Machine-learning estimates, not calculations

Crystal & Symmetry & System & Theory & Result \\
\hline
orthorhombic NiSi & - & mobile interstitial F & estimated r2SCAN & rate-limiting migration barrier 0.55 eV \\
AlAs & F-43m & vacancy-assisted O on As sites (with V_As) [0], zinc-blende & surrogate r2SCAN & migration barrier 2.62 eV \\
HfO2 & Pca21 & interstitial Ti atom carrying total charge +1, polar orthorhombic & surrogate r2SCAN & kinetic barrier to long-range diffusion 2.74 eV \\
Si3N4 & - & +1 state of Re interstitial, β-phase & ML-predicted HSE06 & rate-limiting migration barrier 0.87 eV \\
3C-SiC & - & C-site Cr with an adjacent C vacancy with charge +3 & surrogate r2SCAN & migration barrier 5.94 eV \\
Al2O3 & C2/m & Br migration by the interstitial mechanism, θ-phase, charge +3 & estimated HSE06 & migration energy 1.06 eV \\
ZrO2 & P42/nmc & Ta migration by the interstitial mechanism, tetragonal, charge +3 & surrogate r2SCAN & migration barrier 1.89 eV \\
La2O3 & - & Ag atom at an interstitial site [+2], hexagonal & estimated r2SCAN & migration energy 0.81 eV \\
bulk 2H-WS2 & - & mobile interstitial Lu with charge +3 & ML-r2SCAN & migration barrier 1.45 eV \\
MgO & Fm-3m & Sr in interstitial configuration in the +2 charge state, rock-salt & ML-HSE06 & rate-limiting migration barrier 1.88 eV \\
ZnS & F-43m & interstitial Br atom carrying total charge -1, zinc-blende & surrogate r2SCAN & kinetic barrier to long-range diffusion 0.6 eV \\
TiO2 & P42/mnm & F atom at an interstitial site, q = -1, rutile & estimated HSE06 & energy barrier for diffusion (excluding formation) 0.53 eV \\
GeO2 & P3121 & interstitially diffusing B in the +3 charge state, α-quartz & surrogate r2SCAN & kinetic barrier to long-range diffusion 0.91 eV \\
CaF2 & Fm-3m & antimony migration by the interstitial mechanism, fluorite-type, charge +3 & ML-predicted r2SCAN & activation energy for migration 2.13 eV \\
InP & F-43m & Ba_In–V_In pair, q = -4, zinc-blende & estimated HSE06 & migration energy 2.29 eV \\
GaP & - & diffusing Ca interstitials in the +2 charge state, zinc-blende & estimated r2SCAN & rate-limiting migration barrier 1.5 eV \\
LiTaO3 & R3c & interstitial Zr diffusion, rhombohedral, charge +2 & ML-r2SCAN & migration energy 2.25 eV \\
rock-salt TiC & - & vacancy-assisted Sn on C sites (with V_C) & ML-r2SCAN & long-range migration barrier 5.37 eV \\
Au & Fm-3m & Ta hopping via vacancies, fcc, on Au's site, paired with a vacancy of Au & ML-predicted r2SCAN & activation energy for migration 1.02 eV \\
TaC & Fm-3m & Ni migration by the vacancy mechanism, rock-salt, on C's site, paired with a vacancy of C & ML-predicted r2SCAN & migration barrier 4.1 eV \\
cubic BN & - & Ca interstitial, q = +2 & estimated r2SCAN & energy barrier for diffusion (excluding formation) 2 eV \\
Ge & - & mobile interstitial Cl carrying total charge -1, diamond-cubic & ML-estimated HSE06 & rate-limiting migration barrier 1.23 eV \\
Ag & Fm-3m & substitutional Pt on the Ag sublattice diffusing with a Ag vacancy, fcc & estimated r2SCAN & energy barrier for diffusion (excluding formation) 0.89 eV \\
diamond-cubic silicon & - & vacancy-mediated vanadium diffusion on the Si sublattice, charge state -2 & ML-predicted DFT-r2SCAN & migration barrier 1.71 eV \\
orthorhombic YF3 & - & interstitial Se atoms [-2] & surrogate r2SCAN & migration barrier 1.02 eV \\
HfZrO4 & Pc & interstitial bismuth diffusion, ordered ferroelectric, charge +3 & ML-r2SCAN & migration barrier 1.91 eV \\
Y2O3 & Ia-3 & W hopping via vacancies, bixbyite, on Y's site, paired with a vacancy of Y, charge 0 & ML-estimated HSE06 & long-range migration barrier 3.42 eV \\
ZnO & - & interstitial I [-1], wurtzite & ML-HSE06 & energy barrier for diffusion (excluding formation) 0.92 eV \\
wurtzite BeO & - & interstitial As [+1] & ML-predicted r2SCAN & long-range migration barrier 1.47 eV \\
Al & - & substitutional As on the Al sublattice diffusing with a Al vacancy, fcc & ML-predicted r2SCAN & kinetic barrier to long-range diffusion 0.87 eV \\
GaN & P63mc & vacancy-assisted Te on N sites (with V_N) in the -2 charge state, wurtzite & ML-r2SCAN & migration energy 4.62 eV \\
β-Ga2O3 & - & He(i)(0) & ML-predicted r2SCAN & energy barrier for diffusion (excluding formation) 0.45 eV \\